Machine-learning estimates, not calculations

ML-predicted HSE06 predicts that a nearest-neighbor pair of an extra, interstitial H atom and an extra, interstitial Co atom in 4H-SiC (P63mc) has an energy gain upon Co_i(0) + H_i(-1) → Co_i–H_i(-1) of 0.68 eV.